According to ML-r2SCAN shifted to the HSE06 gap, trigonal ordered AgIn0.5Al0.5O2 (No. 164) has an ideal PCE at 0.5 μm absorber thickness (direct transitions only) of 1 %.

According to ML-r2SCAN shifted to the HSE06 gap, Ca2MnH6 (Fm-3m) has an ideal PCE at 0.5 μm absorber thickness (direct transitions only) of 2 %.

At the ML-r2SCAN shifted to the HSE06 gap+SOC level, triclinic ZnBi6O20Sb4 (No. 2) shows an ideal PCE at 0.5 μm absorber thickness (direct transitions only) of 0 %.

According to ML-r2SCAN+rVV10 shifted to the HSE06 gap, triclinic C24H20N6Sn2 (No. 2) has an ideal PCE at 0.5 μm absorber thickness (direct transitions only) of 4 %.

According to ML-r2SCAN+U shifted to the HSE06 gap, monoclinic ZnAlO5As (No. 9) has an ideal PCE at 0.5 μm absorber thickness (direct transitions only) of 0 %.

According to ML-r2SCAN shifted to the HSE06 gap, triclinic Tl3LiO2 (No. 2) has an ideal PCE at 0.5 μm absorber thickness (direct transitions only) of 19 %.

At the ML-r2SCAN+U shifted to the HSE06 gap level, Ba7SrCd8Fe8F56 (C2/c) shows an ideal PCE at 0.5 μm absorber thickness (direct transitions only) of 0 %.

At the ML-r2SCAN+rVV10 shifted to the HSE06 gap level, monoclinic C10F16ClNO4 (No. 11) shows an ideal PCE at 0.5 μm absorber thickness (direct transitions only) of 0 %.

According to ML-r2SCAN shifted to the HSE06 gap, Ba4SrH10 (R-3m) has an ideal PCE at 0.5 μm absorber thickness (direct transitions only) of 2 %.

At the ML-r2SCAN+U shifted to the HSE06 gap level, orthorhombic Mn7Ba24SbO40 (No. 44) shows an ideal PCE at 0.5 μm absorber thickness (direct transitions only) of 8 %.

At the ML-r2SCAN shifted to the HSE06 gap level, monoclinic La2N2Br (No. 15) shows an ideal PCE at 0.5 μm absorber thickness (direct transitions only) of 24 %.

At the ML-r2SCAN shifted to the HSE06 gap level, ReSeS (F-43m) shows an ideal PCE at 0.5 μm absorber thickness (direct transitions only) of 20 %.

According to ML-r2SCAN shifted to the HSE06 gap, hexagonal ordered Mo0.25W0.75O3 (No. 174) has an ideal PCE at 0.5 μm absorber thickness (direct transitions only) of 1 %.

At the ML-r2SCAN shifted to the HSE06 gap level, monoclinic CuCdV4PoO14 (No. 11) shows an ideal PCE at 0.5 μm absorber thickness (direct transitions only) of 1 %.

According to ML-r2SCAN shifted to the HSE06 gap, triclinic Nb6Tl5O18 (No. 1) has an ideal PCE at 0.5 μm absorber thickness (direct transitions only) of 17 %.

At the ML-r2SCAN+rVV10 shifted to the HSE06 gap level, monoclinic N8H10O8 (No. 14) shows an ideal PCE at 0.5 μm absorber thickness (direct transitions only) of 0 %.